Surrogate-model predictions

Task: estimate the surrogate r2SCAN result for S in interstitial configuration carrying total charge -2 in MgO (rock-salt).
Answer: migration barrier 1.88 eV

Q: What does ML-estimated r2SCAN give for interstitial Br atoms with charge +3 in SiGe (ordered zinc-blende)?
A: The diffusion barrier is 1.92 eV.

Task: estimate the ML-estimated HSE06 result for diffusing Be interstitials carrying total charge +2 in SnO (space group P4/nmm) (tetragonal).
Answer: rate-limiting migration barrier 0.76 eV

Task: estimate the ML-r2SCAN result for vacancy-mediated Ca_Ti (V_Ti partner) in the -6 charge state in anatase TiO2.
Answer: kinetic barrier to long-range diffusion 2.16 eV